Output of a DFT surrogate for materials that may not exist

With ML-r2SCAN, we obtain for the (130) surface of NaCa3Ga3As5 (C222) a surface energy of 0.5 J/m2.